{"formula": "Nb₂C₂Te", "sg": "P3̄m1", "xc": "ML-r2SCAN meta-GGA", "shear modulus [GPa]": 51}
{"formula": "tungsten molybdenum rhenium carbide W₃MoReC₅", "sg": "Pm", "xc": "ML-r2SCAN meta-GGA", "estimated band gap [eV]": 0.00}
{"formula": "Al₂(CN₂)₃", "sg": "R3̄c", "case": "Al_N center", "xc": "ML-r2SCAN with HSE06 band edges", "remark": "further charges may be stable", "transition level above valence band (+1/0) [eV]": 2.95}
{"formula": "titanium copper sulfide Ti₄CuS₂", "sg": "R3̄m", "case": "(101̄4) slab", "xc": "ML-r2SCAN meta-GGA", "work function [eV]": 3.63}
{"formula": "calcium scandium oxide CaSc₂O₄", "sg": "Cmcm", "case": "Li_Ca center, in the growth that favours it most", "xc": "ML-r2SCAN with HSE06 band edges", "remark": "further charges may be stable", "formation energy with Fermi level in mid gap [eV]": 0.64}
{"formula": "BaO₂H₂(101̄)/PbS(111)", "xc": "ML-r2SCAN+rVV10 with HSE06 band edges", "valence offset (film less substrate) [eV]": -2.99}
{"formula": "tantalum ruthenium germanide Ta₄RuGe", "sg": "P4/mcc", "xc": "ML-r2SCAN meta-GGA", "bulk modulus [GPa]": 230}
{"formula": "SrSi₆N₈(100)/SnSe(100) [Pnma]", "xc": "ML-r2SCAN+rVV10 with HSE06 band edges", "valence offset (film less substrate) [eV]": -2.09}
{"formula": "cesium europium vanadium oxide Cs₃EuV₂O₈", "sg": "P3̄m1", "xc": "ML-r2SCAN meta-GGA", "estimated band gap [eV]": 0.59}
{"formula": "thallium barium chloride TlBaCl₃", "sg": "C2/m", "xc": "ML-r2SCAN+rVV10", "formation energy [eV/atom]": -2.22}
{"formula": "SiSrAlON glass (19.7 at.% Si, 13.3 at.% Sr, 9.9 at.% Al, 36 at.% O and 21.1 at.% N)", "xc": "an ML model of a learned potential", "density [g/cm³]": 3.41}
{"formula": "Cu₃Au(111)/LaScO₃(010)", "xc": "ML-r2SCAN+rVV10", "remark": "this method failed a lab check", "work of separation [J/m²]": 1.23}
{"formula": "Co(0001)/Li₂O(111)", "xc": "ML-r2SCAN+rVV10 with HSE06 band edges", "electron barrier [eV]": 5.21}
{"formula": "NiMg₄ intermetallic", "sg": "I4/m", "xc": "ML-r2SCAN meta-GGA", "bulk modulus [GPa]": 54}
{"formula": "aluminum nickel silver nitride Al₄Ni₂₄Ag₃N₂", "sg": "Imm2", "xc": "ML-r2SCAN meta-GGA", "estimated band gap [eV]": 0.00}
{"formula": "CoPd2Te2", "sg": "Ibam", "xc": "ML-r2SCAN meta-GGA", "formation energy [eV/atom]": -0.21}
{"formula": "Li₂HfTe₁₅Pd₃", "sg": "Pmmm", "xc": "ML-r2SCAN+rVV10", "estimated band gap [eV]": 0.00}
{"formula": "Mg8PdAu2", "sg": "Cmmm", "xc": "ML-r2SCAN meta-GGA", "bulk modulus [GPa]": 62}
{"formula": "HfSiO₄(110)/Te₂O₅(001)", "xc": "ML-r2SCAN+rVV10 with HSE06 band edges", "valence offset (film less substrate) [eV]": -0.60}
{"formula": "MoB on β-Ga2O3(-201)", "xc": "ML-r2SCAN with HSE06 band edges", "remark": "this method failed a lab check", "electron barrier [eV]": 0.07}
{"formula": "tungsten technetium phosphide WTc₂P₁₂", "sg": "C2/c", "case": "(010) slab", "xc": "ML-r2SCAN meta-GGA", "adsorption energy of H2O by r2SCAN [eV]": -0.71}
{"formula": "RuAl(110)/WSi₂(110)", "xc": "ML-r2SCAN+rVV10", "remark": "this method failed a lab check", "work of separation [J/m²]": 4.47}
{"formula": "sodium scandium oxide NaScO₂", "sg": "P2₁3", "xc": "ML-HSE06 hybrid DFT", "estimated band gap [eV]": 5.89}
{"formula": "amorphous Ba0.7Si0.3O1.3 on InP", "xc": "ML-r2SCAN with hybrid band edges", "remark": "a learned potential made the glass; this method failed a lab check", "electron barrier [eV]": 2.47}